Estimated by a model fitted to DFT

- C in Fd-3m, B on C's site next to interstitial Cr: estimated DFT-HSE06 binding energy for Fermi level in the middle of the gap (> 0 is attractive) 1.95 eV
- monoclinic gallium oxide, V_O–Cr_i center: ML-predicted DFT-HSE06 (remark: shallow levels aren't counted) ε(5+/4+) − Ev 0.84 eV
- α-quartz silica in P3_221, No. 154, Y_Si–K_i center: estimated DFT-HSE06 (remark: shallow levels aren't counted) ε(2+/1+) − Ev 0.36 eV
- zinc-blende GaAs in F-43m, vacancy of Ga next to interstitial Fe: estimated DFT-HSE06 binding energy for (V_Ga-Fe_i)²⁻ from V_Ga³⁻ + Fe_i¹⁺ (> 0 is attractive) 1.67 eV